AgW/amorphous SiO$_2$ interface / ML-r2SCAN (remark: a learned potential made the glass; this method failed a lab check) / effective work function 3.88 eV
Sn4I6BrCl (space group P-1) / ML-r2SCAN+rVV10 / mean electron mass 0.53 electron masses
monoclinic Li$_4$O$_6$PdTi (space group Cm, #8) / ML-HSE06 / predicted band gap 3.32 eV
Zr2Ti8Sb7C11 (space group P3m1), (20-21) surface / ML-r2SCAN / work function 4.29 eV
PrH$_2$(111)/TaB$_2$(10$\bar{1}$1) / ML-r2SCAN+rVV10 (remark: this method failed a lab check) / work of separation 2.11 J/m²
SnSe monolayer contacted by WSi$_2$(110) / ML-r2SCAN+rVV10 / unrelaxed work of separation 1.54 J/m²
tetragonal FeMn$_2$N$_4$Ru(100) slab (space group I$\bar{4}$, #82) / ML-r2SCAN / surface energy 1.49 J/m²
Si$_{0.76}$Al$_{0.24}$O$_x$N$_y$ glass (N/(N+O) = 0.54) / ML-r2SCAN (remark: a learned potential made the glass) / static dielectric constant 7.41